Properties predicted by machine learning for known or invented materials (not calculations).

Formula; Space group; Method; Elastic constant (C44) [GPa]
Sc4Ru2CuZn; R-3m; ML-DFT (r2SCAN); 42.4
CaLaPd2Al2; P-3m1; ML-DFT (r2SCAN); 16.5
HfTa3B4; Pmm2; ML-DFT (r2SCAN); 229.1
HfSc12Ga10Ag4Au3; C2/m; ML-DFT (r2SCAN); 58.1
Ta3Nb12Si8Tc; Cm; ML-DFT (r2SCAN); 108.8
Sc9Te6S4; C2/m; ML-DFT (r2SCAN); 50.0
Ti14AlIn7Co11Ni7; P21/m; ML-DFT (r2SCAN); 76.2
IrPdZnGa; Pmmm; ML-DFT (r2SCAN); 94.6
BaCaLaSiNiAg2; P1; ML-r²SCAN+rVV10; 15.8
VIr4Ni3; Immm; ML-DFT (r2SCAN); 192.6
Ba2Ho(BiO3)2Cl; P21/m; ML-DFT (r2SCAN); 22.5
Ca6Zn2Ga3Pt3Rh; P4/nmm; ML-DFT (r2SCAN); 29.0
Ba4CaNi2Pt3S2O20; C2/m; ML-r²SCAN+U; 33.1
ZnPt2AuO6; Cmmm; ML-DFT (r2SCAN); 11.6
Sr4TaAl2Sn3Au4; P63mc; ML-DFT (r2SCAN); 30.8
BaSr2Al2As4; C2/m; ML-r²SCAN+rVV10; 24.7
Fe3Ru3Si2; R3m; ML-DFT (r2SCAN); 115.6
Ba3InSn8; P3m1; ML-DFT (r2SCAN); 20.2
Ta4Ti4ZnCuN4; P-6m2; ML-DFT (r2SCAN); 88.1
Ba2Pd3Sn6; P-62m; ML-DFT (r2SCAN); 25.0
SrYMnFeO6; R3; ML-r²SCAN+U; 97.0
CuMg2O4; Fd-3m; ML-DFT (r2SCAN); 71.7
W2RuCoB3; Cmcm; ML-DFT (r2SCAN); 208.3
Sc2Mg5Ir; Amm2; ML-DFT (r2SCAN); 27.1